Machine-learning estimates, not calculations

When the O vacancy paired with a F_i interstitial in monoclinic ZrO2 is calculated with ML-HSE06 (remark: shallow levels aren't counted), the CBM-referenced depth of ε(+2/+1) is 4.66 eV.

We ran surrogate HSE06 on Hf atom at an interstitial site carrying total charge +4 in Y2O3 (Ia-3) (bixbyite) and found that its migration energy is 2.03 eV.

When Cu_C with a neighbouring V_C carrying total charge 0 in C (diamond-cubic) is calculated with ML-predicted r2SCAN, the migration barrier is 6.18 eV.

When Pd on interstitial sites, q = 0 in zinc-blende CdTe is calculated with ML-predicted HSE06, the migration barrier is 0.49 eV.

We ran estimated HSE06 on As occupying one O site as a nearest neighbour of interstitial Li in monoclinic HfO2 (P21/c) (remark: shallow levels aren't counted) and found that its energy of the 0/-2 transition below the conduction band bottom is 0.19 eV.

We ran surrogate HSE06 on the nearest-neighbour configuration of Pt occupying one Ge site and the Ga-on-Ge substitution in diamond-cubic Ge (remark: shallow levels aren't counted) and found that its transition level above valence band (0/-1) is 0.33 eV.

When H replacing a Si atom next to a Cu_i interstitial in SiGe, ordered as zinc blende (the real alloy is random) is calculated with estimated HSE06 (remark: shallow levels aren't counted), the 0/-1 level, VBM-referenced is 0.1 eV.

We ran ML-HSE06 on a nearest-neighbor pair of a S_N substitution and a Ca atom occupying a Si site in Si2N2O (Cmc21) and found that its pair binding energy (Ca_Si(-1) + S_N(+1) → Ca_Si–S_N(0)) is 1.75 eV.

When a nearest-neighbor pair of a V_N vacancy and Mn at an Al site in wurtzite AlN is calculated with ML-HSE06, the reaction energy gain for Mn_Al(-1) + v_N(+1) → Mn_Al–v_N(0) is 1.52 eV.

When a complex of substitutional boron on the molybdenum sublattice and silicon substituting for molybdenum in 2H-MoS2 (P63/mmc) is calculated with ML-estimated HSE06 (remark: shallow levels aren't counted), the -1/-2 charge-state transition energy above the VBM is 0.65 eV.

We ran estimated HSE06 on K on Si's site next to Mo on Hf's site in hafnon, HfSiO4 and found that its complex binding energy, K_Si(0) + Mo_Hf(+2) → K_Si–Mo_Hf(+2) is 0.95 eV.

When Y_Zn bound to a nearest-neighbour Zn vacancy, q = -1 in ZnO (P63mc) (wurtzite) is calculated with estimated r2SCAN, the diffusion barrier is 1.28 eV.

We ran surrogate HSE06 on interstitial Si beside an extra, interstitial F atom in diamond cubic Si and found that its binding energy of the neutral pair is 2.1 eV.

When the Ni_Si–V_Si complex in charge state -2 in 3C-SiC is calculated with surrogate HSE06, the migration barrier is 4.04 eV.

We ran surrogate HSE06 on the Li-on-Mg substitution and Zn substituting for Mg on neighbouring sites in MgO (Fm-3m) and found that its binding energy for all-neutral constituents is 1.14 eV.

We ran surrogate HSE06 on a C atom occupying an In site next to Hf on the In site in bixbyite In2O3 (Ia-3) (remark: shallow levels aren't counted) and found that its transition level for +3/+2 relative to the VBM is 0.13 eV.

When hafnium migration by the interstitial mechanism in LiTaO3 (R3c) (rhombohedral, charge +4) is calculated with ML-r2SCAN, the migration energy is 3.6 eV.

When gallium in place of one beryllium atom beside gallium on the beryllium site in wurtzite BeO (P63mc) is calculated with estimated HSE06, the complex binding energy with E_F at mid-gap is -0.83 eV.

We ran ML-estimated HSE06 on interstitial Au atoms [-1] in fluorite CaF2 and found that its energy barrier for diffusion (excluding formation) is 1.09 eV.

When a complex of Ca replacing a Si atom and a Mg_Si substitution in quartz (SiO2) (P3221) is calculated with ML-predicted HSE06, the energy lowering upon pairing, Ca_Si(-2) + Mg_Si(-2) → Ca_Si–Mg_Si(-4) is -2.49 eV.

We ran ML-estimated HSE06 on As in place of one P atom next to Ti substituting for Ga in zinc-blende GaP (F-43m) and found that its binding energy (positive if they attract) (As_P(0) + Ti_Ga(0) → As_P–Ti_Ga(0)) is 0.15 eV.

When an extra Fe atom between lattice sites in the first coordination shell of one O atom in an interstitial position in β-Si3N4 (P63/m) is calculated with ML-predicted HSE06 (remark: shallow levels aren't counted), the charge transition level (+1/0) below the conduction band minimum is 4.12 eV.

We ran ML-predicted r2SCAN on the interstitial Zr atom [+4] in ZnS (F-43m) (zinc-blende) and found that its kinetic barrier to long-range diffusion is 1.75 eV.

We ran ML-estimated HSE06 on Cl on Te's site next to Zr on Zn's site in zinc-blende ZnTe (remark: shallow levels aren't counted) and found that its ε(+3/+1) measured down from the conduction band edge is 1.52 eV.